Estimated by a model fitted to DFT

Compound	Theory	Work per unit area to separate the interface into two free surfaces [J m-2]
cubic BaSe (100)/cubic Na2Se (110) interface	estimated r2SCAN+rVV10	0.64
orthorhombic AgCu2PS4 (010)/orthorhombic AlGaN2 (010) [wurtzite (10-10)] interface	estimated r2SCAN+rVV10	0.72